Compound & Symmetry & System & Functional & Remark & Result \\
\hline
amorphous N78Al17Zr5 oxynitride with 44% N & - & - & ML-r²SCAN & a learned potential made the glass & ε(0) 7.06 \\
MnNi$_{12}$Sb$_{3}$ & P4/mmm & (211) surface plane & an ML model of the study of adsorption in HSE06+D4 (starting from r²SCAN's structures) & - & ΔE$_{ads}$ of O (HSE06-D4) -0.25 eV \\
Ag2HgRuF8 & P2/m & Ru on Hg's site, in the growth that favours it most & ML-r²SCAN with HSE06 band edges & further charges may be stable & formation energy for E$_{F}$ in the middle of the band gap 1.35 eV \\
I4/mmm Cs2HgO2(101) on P3121 Te(10-10) & - & - & ML-r²SCAN+rVV10 with HSE06 band edges & - & barrier height for holes going from the film to the substrate -0.82 eV \\
HgAl$_{2}$SnAs$_{4}$ & I$\bar{4}$2m & (102) surface plane & ML-r²SCAN & - & ionization potential 5.29 eV \\
amorphous Se-As-Te (15 at.% As and 10 at.% Te, balance Se) & - & - & ML-r²SCAN+rVV10 & a learned potential made the glass & Young's modulus (Y) 13.6 GPa \\
Li$_{2}$YNpPt$_{4}$O$_{12}$ & R3m & - & ML-r²SCAN & - & high-frequency dielectric constant ε$_{∞}$ (r2SCAN) 7.89 \\
C$_{12}$H$_{18}$Cl$_{4}$P$_{2}$ & P$\bar{1}$ & - & ML-r²SCAN+rVV10 & - & enthalpy of formation -0.23 eV atom⁻¹ \\